Machine-learning estimates, not calculations

| Crystal | Space group | System | Theory | Remark | Trap level E$_t$ − E$_v$ (0/-1) [eV] |
|---|---|---|---|---|---|
| α-quartz germanium dioxide | P3$_1$21 | S–Sc defect pair ($\mathrm{S_{O}}$–$\mathrm{Sc_{Ge}}$) | ML-predicted HSE06 | shallow levels aren't counted | 2.93 |